At the ML-r2SCAN level, BeK2Si2O6 [C222_1, no. 20] shows a mean electron mass of 0.50 electron masses. According to ML-r2SCAN, MgZn3Si5SnHg2P12 [Pc, no. 7] has a mean electron mass of 0.50 electron masses. At the ML-r²SCAN+rVV10 level, Rb2Hf2MgBr12 [P63/mmc] shows a mean electron mass of 3.0 electron masses. According to ML-r²SCAN+rVV10, zinc orthoborate [Pnnm, no. 58] has a mean electron mass of 0.41 electron masses.